InZr₂Se₄ (001) (P2/m, monoclinic) was studied in ML-RPBE, where its energy of sulfur adsorption with the revised Perdew–Burke–Ernzerhof (RPBE) functional equals 0.62 eV.